Surrogate-model predictions

Calculations on the N-P pair (N_i–P_La) in hexagonal lanthanum(III) oxide (P-3m1) with ML-HSE06 hybrid DFT (remark: shallow levels aren't counted) yield a (4+/3+) defect level below the bottom of the conduction band of 3.53 eV.
With ML-predicted HSE06 hybrid DFT, we obtain for Al on Hf's site next to a vacancy of Hf in monoclinic HfO2 (P21/c) (remark: shallow levels aren't counted) a (3−/5−) defect level below the bottom of the conduction band of 3.23 eV.
With ML-predicted HSE06 hybrid DFT, we obtain for the B-Ag pair (BGa–AgGa) in hexagonal gallium(III) nitride (remark: shallow levels aren't counted) a (+/0) defect level below the bottom of the conduction band of 2.94 eV.
Calculations on the vacancy-I pair (VSe–ISe) in 2H-tungsten diselenide with ML-estimated HSE06 hybrid DFT (remark: shallow levels aren't counted) yield a (+/0) defect level below the bottom of the conduction band of 0.74 eV.
With ML-predicted HSE06 hybrid DFT, we obtain for the Ti-Be pair (TiSi–BeSi) in diamond cubic silicon (Fd-3m) (remark: shallow levels aren't counted) a (0/−) defect level below the bottom of the conduction band of 1.05 eV.
With ML-predicted HSE06 hybrid DFT, we obtain for C on Si's site next to O on Si's site in alpha-quartz SiO2 (P3221) (remark: shallow levels aren't counted) a (−/2−) defect level below the bottom of the conduction band of 2.37 eV.
With surrogate HSE06 hybrid DFT, we obtain for the Zr-Si pair (ZrIn–SiO) in bixbyite indium sesquioxide (remark: shallow levels aren't counted) a (7+/5+) defect level below the bottom of the conduction band of 1.56 eV.
Calculations on the Ti-P pair (TiGa–PGa) in monoclinic gallia with ML-HSE06 hybrid DFT (remark: shallow levels aren't counted) yield a (3+/2+) defect level below the bottom of the conduction band of 1.27 eV.
With ML-predicted HSE06 hybrid DFT, we obtain for the B-Ag pair (BSi–AgC) in 4H-silicon carbide (remark: shallow levels aren't counted) a (0/−) defect level below the bottom of the conduction band of 1.52 eV.
With ML-HSE06 hybrid DFT, we obtain for Ca on Zr's site next to interstitial Cl in monoclinic ZrO2 (P21/c) (remark: shallow levels aren't counted) a (+/−) defect level below the bottom of the conduction band of 3.96 eV.
With ML-predicted HSE06 hybrid DFT, we obtain for the Ni-Be pair (Ni_i–Be_Mo) in 2H-molybdenum(IV) sulfide (remark: shallow levels aren't counted) a (−/2−) defect level below the bottom of the conduction band of 0.67 eV.
Calculations on the Si-As pair (SiHf–AsO) in ordered Hf0.5Zr0.5O2 (Pc) (chemically ordered alloy) with estimated HSE06 hybrid DFT (remark: shallow levels aren't counted) yield a (5+/3+) defect level below the bottom of the conduction band of 3.66 eV.
Calculations on the Fe-Ca pair (FeAl–CaAl) in wurtzite aluminum nitride (P63mc) with estimated HSE06 hybrid DFT (remark: shallow levels aren't counted) yield a (+/0) defect level below the bottom of the conduction band of 5.14 eV.
Calculations on F on O's site next to Li on Sn's site in rutile SnO2 (P42/mnm) with surrogate HSE06 hybrid DFT (remark: shallow levels aren't counted) yield a (+/0) defect level below the bottom of the conduction band of 2.26 eV.
With surrogate HSE06 hybrid DFT, we obtain for the F-I pair (F_i–I_Ge) in diamond-cubic germanium (remark: shallow levels aren't counted) a (+/0) defect level below the bottom of the conduction band of 0.11 eV.
Calculations on the Zn-In pair (ZnW–InW) in 2H-tungsten disulphide with estimated HSE06 hybrid DFT (remark: shallow levels aren't counted) yield a (0/−) defect level below the bottom of the conduction band of 1.51 eV.
With ML-estimated HSE06 hybrid DFT, we obtain for the Ti-Li pair (TiAl–LiAl) in sapphire (aluminium oxide) (remark: shallow levels aren't counted) a (2−/3−) defect level below the bottom of the conduction band of 0.74 eV.
With ML-HSE06 hybrid DFT, we obtain for the vacancy-Se pair (VZn–SeS) in sphalerite (zinc(II) sulfide) (remark: shallow levels aren't counted) a (−/2−) defect level below the bottom of the conduction band of 1.94 eV.
With surrogate HSE06 hybrid DFT, we obtain for the F-Mn pair (F_i–Mn_Mg) in rocksalt magnesia (remark: shallow levels aren't counted) a (2+/+) defect level below the bottom of the conduction band of 5.87 eV.
With estimated HSE06 hybrid DFT, we obtain for interstitial Be next to interstitial Mn in Si2N2O (Cmc21) (remark: shallow levels aren't counted) a (3+/2+) defect level below the bottom of the conduction band of 4.53 eV.
With ML-estimated HSE06 hybrid DFT, we obtain for the Y-Li pair (YTi–LiTi) in anatase titania (remark: shallow levels aren't counted) a (−/2−) defect level below the bottom of the conduction band of 2.17 eV.